Machine-learning estimates, not calculations

[estimated HSE06] monoclinic HfO2 (space group P21/c), interstitial Mn next to interstitial N: binding energy (positive if they attract) (Mn_i(0) + N_i(-1) → Mn_i–N_i(-1)) = 1.28 eV
[surrogate HSE06] 4H-silicon carbide, boron-fluorine pair (B_C–F_C): binding energy (positive if they attract) (B_C(-1) + F_C(+3) → B_C–F_C(+2)) = 1.59 eV